ML-r²SCAN predicts that Lu2CoGa3 (P-3m1) has a bulk modulus of 93 GPa. ML-r²SCAN predicts that the (101) surface of Nb6GeC3 (P21/m) has an adsorption energy of H by r2SCAN of -1.3 eV. ML-HSE06 + spin-orbit coupling gives the CdSe0.625Te0.375/indium arsenide heterojunction, (001) orientation, at the in-plane lattice constant of CdSe0.75Te0.25 (remark: this method failed a lab check) a hole barrier from the first layer into the second of -0.4 eV. ML-r²SCAN+rVV10 gives the lithium(110)/sodium oxide (111) (antifluorite type) interface (remark: this method failed a lab check) a work of separation of 0.4 J/m². ML-r²SCAN gives the (100) surface of HoMn4Al8 (I4/mmm) a surface energy of 1.5 J/m². ML-r²SCAN gives a dilute Ag solute in niobium metal (Nb) (Im-3m) a heat of solution from its element of 0.7 eV. ML-r²SCAN predicts that Cs3Ta5O14 (P31m) has a mean electron effective mass of 1.3 electron masses. ML-r²SCAN+rVV10 predicts that 36.1In2O3-34SiO2-29.9SnO2 glass (mol%) (remark: a learned potential made the glass) has a density of 5.7 g/cm³. ML-r²SCAN+rVV10 with HSE06 band edges gives Fm-3m Xe(100) on Pmc21 ScAlN2(110) [wurtzite (10-10)], fit 3 a valence offset (film less substrate) of -3.4 eV. ML-r²SCAN predicts that AcYN2 (Pnma) has a predicted band gap of 0.8 eV. ML-r²SCAN+rVV10 gives 1L zirconium disulfide on a tantalum disulfide electrode a unrelaxed work of separation of 0.3 J/m². ML-HSE06 + spin-orbit coupling gives the Cd0.1875Mg0.8125S/Zn0.75Mg0.25S0.625Se0.375 heterojunction, (001) orientation, at the in-plane lattice constant of InP (remark: this method failed a lab check) an electron barrier from the first layer into the second of -0.2 eV. ML-r²SCAN gives a Va_N^0 center in Ca8CuN2 (C2/m) (in the nitrogen-rich limit) a formation energy of 2.7 eV. ML-r²SCAN+U gives Er2Sr(SO4)2(SiO3)2 (P-1) a bulk modulus of 88 GPa. ML-GW (G₀W₀@r²SCAN) gives LiOH·H2O (C2/m) a predicted band gap of 8.9 eV. ML-LDA predicts that the Ni3P4Ga (114) surface (I4/mmm) has a surface energy of 1.0 J/m².